Estimates for ideal, clean interfaces

W(111) [Im-3m] covered by cubic Ni(100) by ML-estimated r2SCAN+rVV10 → work of separation 4.66 J/m2
orthorhombic CaTiO3(100) covered by hexagonal NbB2(10-11) by ML-estimated r2SCAN+rVV10 (remark: this method failed a lab check: work of separation) → work of separation 1.18 J/m2
hexagonal Co(0001) covered by cubic LaPb3(110) by ML-estimated r2SCAN+rVV10 → work of separation 2.27 J/m2
P63mc MoN(11-20) on Ibam SiS2(100) by ML-estimated r2SCAN+rVV10 (remark: this method failed a lab check: work of separation) → work of separation 0.93 J/m2
cubic Na(100) covered by tetragonal Zr2Si(101) by ML-estimated r2SCAN+rVV10 → work of separation 1.06 J/m2
orthorhombic CaAg(001) covered by tetragonal RuO2(100) by ML-estimated r2SCAN+rVV10 → work of separation 2.8 J/m2
cubic ZrN(100) covered by orthorhombic Ga(111) by ML-estimated r2SCAN+rVV10 → work of separation 1.57 J/m2
cubic BaF2(110) covered by orthorhombic NiSb2(010) by ML-estimated r2SCAN+rVV10 (remark: this method failed a lab check: work of separation) → work of separation 0.23 J/m2
orthorhombic Ti9Se2(100) covered by rhombohedral MoB2(01-12) by ML-estimated r2SCAN+rVV10 → work of separation 4.98 J/m2
orthorhombic LaScO3(001) covered by orthorhombic CaAg(001) by ML-estimated r2SCAN+rVV10 (remark: this method failed a lab check: work of separation) → work of separation 1.39 J/m2
Pm-3n V3Ge(100) on P4/nmm InBi(001) by ML-estimated r2SCAN+rVV10 → work of separation 1.91 J/m2
orthorhombic Ti3B4(001) covered by hexagonal Ti2AlN(10-10) by ML-estimated r2SCAN+rVV10 → work of separation 2.64 J/m2
tetragonal CoPt(100) covered by tetragonal TaRu(111) by ML-estimated r2SCAN+rVV10 → work of separation 5.7 J/m2